Surrogate-model predictions

ML-estimated HSE06 gives W on Hf's site next to interstitial Hf in HfO2 (Pca21) (remark: shallow levels aren't counted) a (+6/+5) transition level above the valence band of 2.14 eV.